Estimated by a model fitted to DFT

* SrZn<sub>2</sub>As<sub>2</sub>(10-11) with a NdOBr(001) overlayer: ML-predicted r²SCAN+rVV10 W<sub>sep</sub> 0.3 J m⁻²